Properties predicted by machine learning (not calculations).

Formula  Theory  Remark  Result
a-Se-Ge-As (28 at.% Ge and 9 at.% As, balance Se)  ML-HSE06  a learned potential made the glass  estimated gap without tail states 2.20 eV
amorphous silicon lanthanum aluminum oxide (Si0.5La0.35Al0.15O1.75)  ML-r2SCAN+rVV10  a learned potential made the glass  density 4.08 g/cm³